Provenance: each value below was estimated by a machine-learned model emulating the named method, and none was calculated or measured. Some random noise has been added.

Within the ML-HSE06 approximation, the complex binding energy (sum of the two neutral formation energies minus that of the neutral pair) for a substitutional Zn atom adjacent to substitutional As on the Si site in silicon takes the value 2.0 eV.
What does ML-r2SCAN give for the segregation energy (dopant energy at the best interface site minus that inside the semiconductor) of Mg at a site normally held by Ge at the junction of Li and Ge(001) (remark: an idealized interface)? about -1.5 eV.
Estimated neutral-pair binding energy (positive when the pair is more stable than its separate neutral parts) for an extra vanadium atom between lattice sites in the first coordination shell of one Ta atom in an interstitial position in BeO (P63mc) (ML-HSE06): 0.3 eV.
This section concerns the GdSi2 (ThSi2 type)/Si(001) heterointerface hosting an extra Mo atom between lattice sites (remark: an idealized interface), whose dopant segregation energy (positive if the dopant prefers the semiconductor interior to every interface site) in ML-r2SCAN is -3.31 eV.
For reference, the ML-HSE06 interstitial binding energy (relative to the existing neutral cluster and a distant neutral interstitial, positive if bound) for the defect in Si (Fd-3m) made by adding an extra Hf atom between lattice sites to a cluster of three Ge substituted next to a vacancy is 2.92 eV.
When In on the Ge sublattice at the CaGe (CrB type)/Ge(001) interface (remark: an idealized interface) is treated with ML-r2SCAN, the interface segregation energy (referenced to the dopant inside the semiconductor, negative if the best interface site attracts it) is -0.69 eV.
[ML-HSE06] The pair binding energy for GeO2 (P42/mnm) containing interstitial Mn and substitutional P on the O site as nearest neighbours (remark: all defects neutral) is about 2.90 eV.
The defect-pair binding energy (all species neutral, positive for attraction) obtained with ML-HSE06 for Ru substituting for Al as a nearest neighbour of a single B interstitial in AlAs is about 2.9 eV.
System: the Ga_Ge substitutional defect where V3Ge (relaxed from COD 1538974) meets Ge(110) (remark: an idealized interface); functional: ML-r2SCAN; dopant segregation energy (positive if the dopant prefers the semiconductor interior to every interface site): -0.4 eV.
